Predictions of a model fitted to DFT for materials that may not exist

When the O₂TiSi(112) surface (Cmcm, #63) is calculated with ML-r2SCAN, the adsorption energy of F by r2SCAN is -2.06 eV.

We ran ML-r2SCAN on Ca₂PtSb₂ (C2/m, #12) and found that its energy of formation is -1.02 eV per atom.

We ran ML-r2SCAN on the Sc₅TiTe₄(211) surface (Pbam, #55) and found that its adsorption energy of S by r2SCAN is -3.62 eV.

When GaSnF₄ (C2/m, #12) is calculated with ML-HSE06, the estimated band gap is 4.40 eV.

When neutral V_In in Cu₃In₂ (P6₃/mmc, #194) (In-rich) is calculated with ML-r2SCAN, the defect formation energy is 1.26 eV.

When the Sr₁₂Ga₁₄O₃₃(001) surface (I-4, #82) is calculated with ML-r2SCAN+rVV10, the ionization potential is 4.60 eV.

We ran ML-r2SCAN on the (Mo_Hf + Hf_Mo) defect complex in HfMo₃ (P3m1, #156) (charge: 0) and found that its energy to exchange two nearby atoms is 0.74 eV.

When a neutral O vacancy in Li6Mg6V5SbO24 (P1) (O-rich) is calculated with ML-PBEsol, the defect formation energy is 2.37 eV.

When a neutral P vacancy in HfNi2P2 (P-3m1) (P-rich) is calculated with ML-r2SCAN, the defect formation energy is 2.82 eV.

When the NbCr₂/gallium nitride (000-1) metal-semiconductor junction is calculated with ML-r2SCAN, the interface energy is 1.21 J/m².

When CoSnSb₂(110) [I-42d] with a trigonal silver subfluoride (10-10) overlayer is calculated with ML-r2SCAN+rVV10 (remark: this method failed a lab check), the work of separation is 1.39 J/m².

We ran ML-r2SCAN on ordered Zr₀.₅Ti₀.₅Pt₃ (P4/mmm, #123) and found that its energy of formation is -1.01 eV per atom.

We ran ML-r2SCAN on the a-SiO₂/a-HfO₂ heterostructure with a ternary oxide interlayer of 75 cation% Nd and 25 cation% Sc (remark: a learned potential made the glass; this method failed a lab check; the HfO2 is largely crystalline) and found that its threshold shift is -0.492 V.

When the (100) surface of Rh5Sn2Ge (Pbam) is calculated with an ML model of the study of adsorption in HSE06+D4 (starting from r2SCAN's structures), the adsorption energy of O by HSE06+D4 is 1.02 eV.

We ran ML-r2SCAN+rVV10 on K₂Ag₂Cu₂TaVTe₈ (P2, #3) and found that its mean lattice thermal conductivity with one isotope of each element at 300 K by the Boltzmann equation in r2SCAN is 0.46 W/(m K).

When SiO₂–Sc₂O₃–La₂O₃ glass (87.6 mol% SiO₂, 9.6 mol% Sc₂O₃, 2.8 mol% La₂O₃) is calculated with ML-r2SCAN (remark: a learned potential made the glass), the formation energy is -3.06 eV/atom.

When amorphous Ti53Hf24Si23 oxide is calculated with ML-r2SCAN+rVV10 (remark: a learned potential made the glass), the Young's modulus is 109 GPa.

We ran ML-r2SCAN on neutral V_Se in SrBiP₂Se₇ (P2₁/c, #14) (Se-rich) and found that its defect formation energy is 0.85 eV.

We ran ML-r2SCAN on lithium orthoplumbate (Cmcm, #63) and found that its mean linear thermal expansion at 300 K is 16.3 ppm/K.

When the strontium zirconate–Pb₀.₅Sr₀.₅HfO₃ heterointerface (substrate: LaLuO₃(001)) is calculated with an ML model of a dielectric-dependent hybrid with spin–orbit coupling (remark: this method failed a lab check), the electron barrier from the first layer into the second is -0.43 eV.

When the La₃In/c-BN(110) metal-semiconductor junction is calculated with ML-r2SCAN with HSE06 band edges (remark: this method failed a lab check), the electron barrier is 2.57 eV.

When the Y₂MgRu₃(0001) surface (P6₃/mmc, #194) is calculated with ML-r2SCAN, the surface energy is 1.49 J/m².

We ran ML-r2SCAN, quasi-harmonic to first order on La₂Mg₃Cu₂Al (Pm, #6) and found that its mean linear thermal expansion at 300 K by r2SCAN is 15.1 10⁻⁶/K.

When monolayer hafnium disulfide contacted by rhodium ditelluride is calculated with ML-r2SCAN+rVV10 with HSE06 band edges (remark: this method failed a lab check), the electron barrier is 0.33 eV.

We ran ML-r2SCAN+rVV10 with HSE06 band edges on monolayer HfS2 on Bi(0001) (remark: this method failed a lab check) and found that its electron barrier is 0.23 eV.

We ran ML-r2SCAN+rVV10 with HSE06 band edges on V_Sb in Sr₂AuSb (Fm-3m, #225) (remark: further charges may be stable) and found that its transition level above valence band (+1/0) is 0.56 eV.

We ran ML-HSE06 on KNb₃W₂O₁₄ (R-3m, #166) and found that its estimated band gap is 3.61 eV.

We ran ML-r2SCAN+rVV10 on ordered ZnSn₀.₅Si₀.₅N₂ (Pmn2₁, #31) and found that its mean electron mass is 0.228 electron masses.

We ran ML-HSE06 on Zn₃C₄ (P4₂/mnm, #136) and found that its estimated band gap is 1.27 eV.

We ran ML-r2SCAN with hybrid band edges on amorphous Al₀.₉Ge₀.₁O₁.₅₅/SiGe (remark: a learned potential made the glass; this method failed a lab check) and found that its electron barrier is 1.79 eV.

We ran ML-r2SCAN on the dilute limit of Al doping in bcc chromium and found that its heat of solution from its element is -0.40 eV.

We ran ML-r2SCAN on silver tantalate (C2/m, #12) and found that its electronic permittivity by r2SCAN is 4.70.